Surrogate-model predictions

Within estimated r2SCAN+rVV10, the cubic CaF2(110)/orthorhombic CaZrO3(100) interface is found to have a work of separation of 1.37 J/m². the tetragonal Ca4Bi2O(001)/hexagonal ZnO(10-10) interface was studied in estimated r2SCAN+rVV10, where its work of separation equals 1.15 J/m². Within estimated r2SCAN+rVV10, the tetragonal FeNi(101)/tetragonal Ba3In2O6(001) interface (remark: this method failed a lab check: work of separation) is found to have a work of separation of 1.6 J/m². the orthorhombic CaZrO3(010)/cubic SrTiO3(110) interface was studied in estimated r2SCAN+rVV10, where its work of separation equals 1.71 J/m². Within estimated r2SCAN+rVV10, the cubic BeSe(110)/tetragonal CuBSe2(101) interface is found to have a work of separation of 0.45 J/m². the hexagonal YCu5(11-21)/rhombohedral CuCrO2(11-20) interface was studied in estimated r2SCAN+rVV10 (remark: this method failed a lab check: work of separation), where its work of separation equals 2.22 J/m². Within estimated r2SCAN+rVV10, the hexagonal MoC(10-10)/tetragonal K2MgH4(001) interface (remark: this method failed a lab check: work of separation) is found to have a work of separation of 0.67 J/m². Within estimated r2SCAN+rVV10, the monoclinic Ir4Si5(001)/cubic Co(100) interface is found to have a work of separation of 4.08 J/m².